Estimates from a network trained on simulations for possibly hypothetical materials

formula, symmetry, functional, distance to the next valence band [eV]
monoclinic Ba2 Ce1 P4 Th1, "P2/m, #10", ML-r2SCAN+rVV10, 0.01
orthorhombic Ag1 Ca1 F5 Sr1, "Pmmn, #59", ML-r²SCAN, 0.00
C5H5BrCuSe3O2, P21/c, ML-r2SCAN+rVV10, 0.00
orthorhombic Br4 Eu2 K1, "Pmmn, #59", ML-r²SCAN, 0.00
orthorhombic Al1 Cs2 Li1 P2, "Ibam, #72", ML-r2SCAN+rVV10, 0.20
monoclinic O11 Ta2 Te2, "P21/c, #14", ML-r²SCAN, 0.00
orthorhombic Bi4 O15 Pt4 Sr1, "Cmc21, #36", ML-r²SCAN, 0.02
triclinic CuCl2 (copper(II) chloride), "P-1, #2", ML-r2SCAN+rVV10, 0.11
monoclinic Mg2 N3 V1, "C2/c, #15", ML-r²SCAN, 0.48
BaB2Se4, Cc, ML-r2SCAN+rVV10, 0.12
monoclinic H18 O1 P13 V2, "P21, #4", ML-r2SCAN+rVV10, 0.00
rhombohedral Ag2 Ba1 Mo2 O8, "R-3m, #166", ML-r²SCAN, 0.00